Compound	Symmetry	Functional	Plasma frequency [eV]
Au7InGe2	I4/mmm	ML-r2SCAN meta-GGA	6.33